MgBiO₂Br (Cmcm, no. 63), (100) slab, from the bulk band edges by ML-r2SCAN → ionization energy 6.69 eV
amorphous P97Ti3 oxide by ML-r2SCAN (remark: a learned potential made the glass) → static dielectric constant 5.78
SrFe₂OS₂ (Pmmn, no. 59), (102) slab, from the bulk band edges by ML-HSE06 → ionization energy 5.28 eV
amorphous Ge20Pb53In27 by ML-r2SCAN+rVV10 (remark: a learned potential made the glass) → formation energy 0.06 eV/atom
low-BaSi₂O₅, for T = 300 K by ML-r2SCAN → isotopically pure lattice thermal conductivity 2.47 W/(m K)
cubic ThTe(110) deposited on orthorhombic Y₃TaO₇(100), coincidence cell 2 by ML-r2SCAN+rVV10 with HSE06 band edges (remark: this method failed a lab check) → electron barrier 0.52 eV
orthorhombic Rb₂PtS₂(001) on monoclinic AlGa₃N₄(010) [wurtzite (11-20)] by ML-r2SCAN+rVV10 (remark: this method failed a lab check) → work of separation 0.46 J/m²
Si₂SnSO₇ (P4̄3m, no. 215) by ML-r2SCAN+rVV10 → hole mass 5.1 m_e
Ge₂Si₃Se₅ (P4̄2₁m, no. 113) by ML-r2SCAN and r2SCAN+rVV10 → electronic permittivity 9.9
amorphous Sn$_{0.72}$Ga$_{0.16}$W$_{0.12}$O$_x$ by ML-r2SCAN+rVV10 (remark: a learned potential made the glass) → density 6.44 g/cm³
Sr3As4 (Fdd2), Te on As's site, in the growth that favours it most by ML-r2SCAN+rVV10 with HSE06 band edges (remark: further charges may be stable) → formation energy with Fermi level in mid gap 0.96 eV
ThZrSe₂O₂ (P1̄, no. 2) by ML-r2SCAN → electronic permittivity 7.32